These calculated values have been blurred a little, so none is exact.

For vacancy-mediated Al diffusion on the Ag sublattice in silver, approximate DFT-r2SCAN gives the solute-vacancy binding energy (positive if they attract) as 0.1 eV.
For a system consisting of vacancy-mediated Pt diffusion on the Au sublattice in gold, the approximate DFT-r2SCAN solute-vacancy binding energy (positive if they attract) is about 0.01 eV.
For the solute-vacancy binding energy (positive if they attract) for vacancy-mediated vanadium diffusion on the Ti sublattice in hcp titanium (P6₃/mmc) (remark: The search reached its limit of time before it had tried every likely hop, so a lower path is likelier than usual), the approximate DFT-r2SCAN value is about 0.1 eV.
Density functional theory with approximate DFT-r2SCAN puts the solute-vacancy binding energy (positive if they attract) for vacancy-mediated Sn diffusion on the Ni sublattice in nickel at 0.39 eV.
For vacancy-mediated In diffusion on the Au sublattice in gold, the solute-vacancy binding energy (positive if they attract) at the approximate DFT-r2SCAN level of theory is about 0.14 eV.
For reference, the approximate DFT-r2SCAN solute-vacancy binding energy (positive if they attract) for vacancy-mediated Pd diffusion on the Mo sublattice in molybdenum is about 0.46 eV.
In the case of vacancy-mediated W diffusion on the Ag sublattice in silver (remark: The lowest form has the vacancy as far from the guest as the definition allows, so they may repel, and be kept together only by the definition), the solute-vacancy binding energy (positive if they attract) from approximate DFT-r2SCAN is about 0.06 eV.
For vacancy-mediated Ag diffusion on the Pt sublattice in platinum, approximate DFT-r2SCAN gives the solute-vacancy binding energy (positive if they attract) as about 0.0 eV.
The short answer is that the approximate DFT-r2SCAN solute-vacancy binding energy (positive if they attract) for vacancy-mediated Re diffusion on the Al sublattice in aluminum (remark: The lowest form has the vacancy as far from the guest as the definition allows, so they may repel, and be kept together only by the definition) is 0.05 eV.
The approximate DFT-r2SCAN result for the solute-vacancy binding energy (positive if they attract) of vacancy-mediated Nb diffusion on the Ti sublattice in hcp titanium (P6₃/mmc) is about 0.2 eV.
When vacancy-mediated Ta diffusion on the Al sublattice in aluminum is treated with approximate DFT-r2SCAN, the solute-vacancy binding energy (positive if they attract) is 0.16 eV.
For a system consisting of vacancy-mediated Au diffusion on the Ir sublattice in iridium, the approximate DFT-r2SCAN solute-vacancy binding energy (positive if they attract) is about 0.31 eV.
For Ga migration by the vacancy mechanism in Rh (Fm-3m, fcc, on Rh's site, paired with a vacancy of Rh), the approximate DFT-r2SCAN solute-vacancy binding energy (positive if they attract) is 0.10 eV.
For vacancy-mediated vanadium diffusion on the Nb sublattice in niobium, the approximate DFT-r2SCAN solute-vacancy binding energy (positive if they attract) is about 0.10 eV.
